Estimates for ideal, clean interfaces

Calculations on BaMoO₃(111) [Pm3̄m] grown on LaMg(111) [Pm3̄m] with ML-estimated r2SCAN+rVV10 yield a work of separation W_sep of 3.2 J/m2.

Calculations on YAg(100) [Pm3̄m] grown on Fe(110) [Im3̄m] with ML-estimated r2SCAN+rVV10 yield a work of separation W_sep of 3.6 J/m2.

With ML-estimated r2SCAN+rVV10, we obtain for TaSb₂(001) [C2/m] grown on NbP(101) [I4₁md] a work of separation W_sep of 3 J/m2.

With ML-estimated r2SCAN+rVV10, we obtain for CsCuO(110) [Cmcm] grown on Ca₂ZnN₂(001) [I4/mmm] a work of separation W_sep of 0.3 J/m2.

With ML-estimated r2SCAN+rVV10, we obtain for SrRuO₃(010) [Pnma] grown on CrB₄(101) [Pnnm] a work of separation W_sep of 3.3 J/m2.

Calculations on P6/mmm NbAu2(11-20) on Pm-3m RbCaF3(100) with ML-estimated r2SCAN+rVV10 (remark: this method failed a lab check: work of separation) yield a work of separation W_sep of 1 J/m2.

With ML-estimated r2SCAN+rVV10, we obtain for Si₃N₄(101̄0) [P31c] grown on CaZrO₃(001) [Pnma] a work of separation W_sep of 2.6 J/m2.

Calculations on PtSb(101̄1) [P6₃/mmc] grown on NbN(100) [Fm3̄m] with ML-estimated r2SCAN+rVV10 yield a work of separation W_sep of 1.7 J/m2.

With ML-estimated r2SCAN+rVV10, we obtain for LaCuO₃(011̄2) [R3̄c] grown on AgScSe₂(101̄4) [P3̄m1] (remark: this method failed a lab check: work of separation) a work of separation W_sep of 1.9 J/m2.

Calculations on ScSe(100) [Fm3̄m] grown on CoSi(100) [P2₁3] with ML-estimated r2SCAN+rVV10 yield a work of separation W_sep of 1.9 J/m2.

Calculations on ZrC(100) [Fm3̄m] grown on ZnTe(100) [F4̄3m] with ML-estimated r2SCAN+rVV10 (remark: this method failed a lab check: work of separation) yield a work of separation W_sep of 0.9 J/m2.

Calculations on Pna21 ZnGeN2(010) on Pnma GdScO3(100) with ML-estimated r2SCAN+rVV10 yield a work of separation W_sep of 1.6 J/m2.

Calculations on PdTe(101̄0) [P6₃/mmc] grown on Ag₂SeO₄(011) [Fddd] with ML-estimated r2SCAN+rVV10 (remark: this method failed a lab check: work of separation) yield a work of separation W_sep of 0.7 J/m2.

With ML-estimated r2SCAN+rVV10, we obtain for Pbcn W2C(010) on Fm-3m Ca(111) a work of separation W_sep of 3 J/m2.

Calculations on NbAs(103) [I4₁md] grown on Ti₅Al₂C₃(0001) [R3̄m] with ML-estimated r2SCAN+rVV10 yield a work of separation W_sep of 3.7 J/m2.

With ML-estimated r2SCAN+rVV10, we obtain for Cmcm Ta3N5(001) on R-3m RbDyO2(10-14) a work of separation W_sep of 1.5 J/m2.

Calculations on Rh(111) [Fm3̄m] grown on CaHI(001) [P4/nmm] with ML-estimated r2SCAN+rVV10 (remark: this method failed a lab check: work of separation) yield a work of separation W_sep of 0.6 J/m2.

Calculations on FeSn(202̄1) [P6/mmm] grown on Rh(100) [Fm3̄m] with ML-estimated r2SCAN+rVV10 yield a work of separation W_sep of 3.7 J/m2.

With ML-estimated r2SCAN+rVV10, we obtain for Sr₂NBr(101̄4) [R3̄m] grown on MgF₂(101) [P4₂/mnm] a work of separation W_sep of 0.5 J/m2.

Calculations on Co₂FeAl(111) [Fm3̄m] grown on TaSi₂(0001) [P6₄22] with ML-estimated r2SCAN+rVV10 yield a work of separation W_sep of 4.6 J/m2.

Calculations on ZrB₂(101̄1) [P6/mmm] grown on TaNi₃(001) [Pmmn] with ML-estimated r2SCAN+rVV10 yield a work of separation W_sep of 4.1 J/m2.

With ML-estimated r2SCAN+rVV10, we obtain for Pnma PdSi(101) on Pnma SrCO3(100) (remark: this method failed a lab check: work of separation) a work of separation W_sep of 0.7 J/m2.

Calculations on PtSb(101̄0) [P6₃/mmc] grown on LaRu₂(100) [Fd3̄m] with ML-estimated r2SCAN+rVV10 yield a work of separation W_sep of 2.5 J/m2.

Calculations on I41md NbAs(001) on Cmcm Pd3Te2(010) with ML-estimated r2SCAN+rVV10 yield a work of separation W_sep of 3.1 J/m2.